Machine-learning estimates, not calculations

ML-estimated HSE06 gives an interstitial H atom paired with Mg substituting for Y in bixbyite Y₂O₃ (remark: shallow levels aren't counted) a (+/0) level relative to the valence band maximum of 0.64 eV.
ML-estimated HSE06 predicts that Ga on Zn's site next to Sc on Zn's site in wurtzite ZnO (space group P63mc) has a binding energy Eb (energy cost of separating the pair) for neutral defects of -0.46 eV.